The (011) surface plane of Sc5Ag in Imma was studied in ML-r2SCAN meta-GGA, where its work function φ equals 3.26 eV. Within ML-r2SCAN meta-GGA, TbPoF in P2_13 is found to have a high-frequency dielectric constant of 7.59. Within ML-r2SCAN meta-GGA, a-Ge33Se40Te27 (remark: a learned potential made the glass) is found to have a static relative permittivity εr of 13.9. Within ML-r2SCAN+rVV10, the (10-1) surface of Mg2In3Sb2Au2Se9 in C2/c is found to have a surface energy of 0.42 J/m^2. Within ML-r2SCAN+rVV10 with HSE06 band edges, cubic Ag(100) on top of rhombohedral ScBO3(10-11) (remark: this method failed a lab check) is found to have an Ec − EF at the interface of 2.25 eV. Within ML-HSE06 hybrid DFT, the (100) surface plane of ZnBeSe2 in Pmn2_1 (from the bulk band edges) is found to have an ionization potential (IP) of 6.16 eV. Rh3Ni on amorphous HfO2 was studied in ML-r2SCAN meta-GGA (remark: a learned potential made the glass; this method failed a lab check), where its effective metal work function equals 4.64 eV. the crystalline NiW–amorphous ZrO2 interface was studied in ML-r2SCAN meta-GGA (remark: a learned potential made the glass), where its unrelaxed work of adhesion equals 3.09 J/m^2. The (100) surface of LaRu2Si4 in Pnma was studied in ML-r2SCAN meta-GGA, where its surface energy equals 1.46 J/m^2. Within ML-r2SCAN+rVV10, Cs2RbMg3Br3F24 in P21 is found to have a hole effective mass of 35 mₑ. Within ML-r2SCAN meta-GGA, Sc3Hf4 in P6_3/m is found to have a plasma frequency ωp of 2.40 eV. Al3AsO3 in I4_132 was studied in ML-HSE06 hybrid DFT, where its estimated band gap Eg equals 2.60 eV. The (203) surface plane of Na2GeCl4 in Pnma was studied in ML-r2SCAN+rVV10, where its surface energy equals 0.26 J/m^2. Within ML-r2SCAN meta-GGA, the (30-2) surface plane of Sc2Mo3Si4 in P2_1/c is found to have a work function φ of 3.99 eV. F on O's site in LiC2O2 in C2/m (in the growth that favours it most) was studied in ML-r2SCAN with HSE06 band edges (remark: further charges may be stable), where its E_form (EF at midgap) equals 2.81 eV. Ba16Al5Sn6Pd5 in R3m was studied in ML-r2SCAN meta-GGA, where its estimated band gap Eg equals 0.00 eV. ZrGe2 on top of diamond(001) was studied in ML-r2SCAN meta-GGA, where its interface energy E_int equals 3.31 J/m^2. a-Te30Mo15S55 was studied in ML-r2SCAN+D3 (remark: a learned potential made the glass), where its formation energy equals -0.23 eV/atom. CuInI2Br2 in P1 was studied in ML-r2SCAN+rVV10, where its hole effective mass equals 2.60 mₑ. Within ML-r2SCAN, quasi-harmonic to first order, ThSn2N in P4/nmm is found to have a r2SCAN-calculated average linear thermal expansivity at T = 300 K of 13.4 ppm/°C. An arsenic-on-sulfur substitution in GdAl4AgS8 in P3m1 was studied in ML-r2SCAN with HSE06 band edges (remark: further charges may be stable), where its (-1/0) thermodynamic transition level above the valence band edge equals 0.76 eV. Within ML-r2SCAN meta-GGA, Cu4AlZn in Cmcm is found to have a plasma frequency ωp of 7.85 eV. Fr2UBr2Cl4 in P1 was studied in ML-HSE06 hybrid DFT, where its estimated band gap Eg equals 3.28 eV. The (331) surface plane of rock salt WC was studied in ML-r2SCAN meta-GGA, where its work function φ equals 4.54 eV. Within an ML model of the study of adsorption in HSE06 (starting from r2SCAN+rVV10's structures), the (11-20) surface of Ga2S3 in P-31m is found to have a HSE06 ΔE_ads(S) of 0.59 eV. the IrZr–amorphous SiO2 interface was studied in ML-r2SCAN meta-GGA (remark: a learned potential made the glass; this method failed a lab check), where its effective metal work function equals 3.59 eV. Within ML-HSE06 hybrid DFT, the (01-1) surface of Rb2AgSbSe4 in P-1 (from the bulk band edges) is found to have an ionization potential (IP) of 4.92 eV. F-doped Ti at 800 K was studied in ML-r2SCAN meta-GGA, where its GB segregation free energy equals -0.15 eV. SnS in C2/c was studied in ML-r2SCAN meta-GGA, where its r2SCAN electronic dielectric constant equals 12.4. Sr8GaSn2 in C2/m was studied in ML-r2SCAN meta-GGA, where its B0 equals 21.3 GPa. Within ML-r2SCAN meta-GGA, Ni60Si36W4 amorphous alloy (remark: a learned potential made the glass) is found to have a formation energy of -0.36 eV/atom. Within ML-r2SCAN+U+rVV10, ZnMnO3 in Pnma is found to have an electron effective mass m* of 1.23 mₑ.